ML-DFT (r2SCAN) gives Ni5SbTe2 [I4/mmm] a plasma energy of 3.81 eV.

ML-DFT (r2SCAN) predicts that Mn2GaCuSn [Amm2] has a plasma energy of 3.15 eV.

ML-DFT (r2SCAN) predicts that V2RhIr [Amm2] has a plasma energy of 3.25 eV.

ML-DFT (r2SCAN) predicts that Ca4CuAl3 [Pmm2] has a plasma energy of 3.71 eV.

ML-DFT (r2SCAN) gives Sc2AgHg [Fm-3m] a plasma energy of 4.61 eV.

ML-DFT (r2SCAN) predicts that WCrRuPt [Pmmm] has a plasma energy of 5.31 eV.

ML-DFT (r2SCAN) gives Ni2Ag2Pd3Au2 [C2/m] a plasma energy of 4.70 eV.

ML-r²SCAN+rVV10 gives La4CoSeS2 [P2/m] a plasma energy of 2.09 eV.

ML-DFT (r2SCAN) predicts that Sc6GaAl2 [P42/mnm] has a plasma energy of 1.90 eV.

ML-DFT (r2SCAN) gives YAuIn [P63/mmc] a plasma energy of 5.06 eV.

ML-DFT (r2SCAN) predicts that YAuZn2Al [Imm2] has a plasma energy of 6.16 eV.

ML-DFT (r2SCAN) gives HfAl3Cr2Ag2 [I4/mmm] a plasma energy of 3.23 eV.

ML-DFT (r2SCAN) predicts that Yb4Ni13C4 [Cmmm] has a plasma energy of 1.59 eV.

ML-DFT (r2SCAN) predicts that Ni3Rh2Ir2 [C2/m] has a plasma energy of 4.35 eV.

ML-DFT (r2SCAN) gives Ta3Nb4Ru [C2/m] a plasma energy of 5.94 eV.

ML-r²SCAN+rVV10 gives W5Se2 [I4/mmm] a plasma energy of 3.51 eV.

ML-DFT (r2SCAN) predicts that PaMoOsRh2 [I422] has a plasma energy of 4.38 eV.

ML-DFT (r2SCAN) gives TiNiRuSn [F-43m] a plasma energy of 1.01 eV.

ML-r²SCAN+rVV10 gives La4AsTe4 [C2/m] a plasma energy of 2.21 eV.

ML-DFT (r2SCAN) predicts that Al2ZnGa9Ag2Pd [P1] has a plasma energy of 5.31 eV.

ML-DFT (r2SCAN) gives Y2RhAu3Al4 [P-4m2] a plasma energy of 4.62 eV.

ML-DFT (r2SCAN) predicts that MnZn8 [I4/mmm] has a plasma energy of 6.14 eV.

ML-DFT (r2SCAN) gives La5Ca3P [P63/mcm] a plasma energy of 1.80 eV.

ML-DFT (r2SCAN) predicts that Cl2Pd9Sn [P4/mmm] has a plasma energy of 2.68 eV.